README: all listed values are machine-learned estimates of what the stated method would give and should not be cited as calculations or measurements. Some random noise has been added.

Question: For interstitial Ta next to interstitial Ta in bixbyite In2O3 (Ia-3), what is the E_b (> 0 is attractive) for neutral defects in ML-DFT-HSE06? Answer: 0.5 eV.
Here the binding energy Eb (positive = bound) for neutral pair from neutral constituents for the complex formed by chlorine in an interstitial position and an arsenic dopant on an oxygen site in beta-Ga2O3 is given by ML-DFT-HSE06 as -0.59 eV.
If ML-DFT-HSE06 is used for an extra fluorine atom on the monolayer and the cobalt adatom on neighbouring sites in 1L-WSe2, the resulting pairing energy (isolated neutral defects minus neutral pair, positive if bound) is about 3.88 eV.
For a system consisting of the zirconium adatom with a single silicon atom replacing Se as its nearest neighbour in 1L-MoSe2, the ML-DFT-HSE06 association energy (energy released on pairing, with all species neutral) is 1.5 eV.
The ML-DFT-HSE06 number for the E_bind for neutral pair from neutral constituents (isolated defects minus complex) of a pair made of a Re-on-Hf substitution and an As-on-Hf substitution in m-HfO2 is 4.4 eV.
With exchange and correlation described by ML-DFT-HSE06, the Eb (neutral pair from neutral constituents, energy released on pairing) for the complex formed by a selenium-on-oxygen substitution and a ruthenium interstitial defect in hafnon (hafnium orthosilicate) is about 0.9 eV.
This section concerns the (Cr_i–Mn_i) defect complex in cubic calcium fluoride, whose binding energy (positive if they attract) (between neutral defects) in ML-DFT-HSE06 is 1.4 eV.
Within ML-DFT-HSE06, the binding energy of the complex (energy released on pairing) for neutral defects for a C dopant on a Ga site paired with a Pd interstitial (C_Ga–Pd_i) in monoclinic Ga2O3 comes to 1.8 eV.
In this work, the binding energy of the complex (neutral defects, positive = bound) for a complex of a vacant Ti site and a Cl-on-O substitution (Vac_Ti–Cl_O) in tetragonal O3SrTi (I4/mcm, No. 140) at the ML-DFT-HSE06 level is about 4.79 eV.
Density functional theory with ML-DFT-HSE06 puts the binding energy (positive if they attract) (between neutral defects) for the vacancy-Fe pair (v_{As}–Fe_{Ga}) in CuAu-type In0.5Ga0.5As (ordered mixed crystal) at 0.4 eV.
For reference, the ML-DFT-HSE06 Eb for neutral defects (energy cost of separating the pair) for the Pd(i)–Ru(C) complex in cubic diamond (carbon) is 4.34 eV.
Within ML-DFT-HSE06, the binding energy (positive if they attract) (between neutral defects) for In on Ge's site next to Te on O's site in alpha-quartz GeO2 (P3121) comes to 2.00 eV.
Turning to the C_O-Au_i complex in hexagonal La2O3, the ML-DFT-HSE06 binding energy (positive if they attract) (between neutral defects) amounts to 2.8 eV.
The ML-DFT-HSE06 result for the binding energy (positive if they attract) (between neutral defects) of a defect pair of substitutional Ru on the Ti site and substitutional Si on the O site (Ru_Ti–Si_O) in rutile titanium dioxide (P42/mnm) is 1.3 eV.
In this work, the pairing energy (positive means attraction) for neutral defects for the (S_C–Hf_Si) defect complex in zinc-blende SiC at the ML-DFT-HSE06 level is 0.3 eV.
This section concerns the Pdᵢ–Zr_Al pair in θ-alumina, whose complex binding energy (energy cost of separating the pair) for neutral defects in ML-DFT-HSE06 is 1.8 eV.
ML-DFT-HSE06 complex binding energy (neutral pair from neutral constituents, energy cost of separating the pair) for the P_{O}–Zr_{i} pair in α-quartz germanium dioxide (P3121, #152): 2.31 eV.
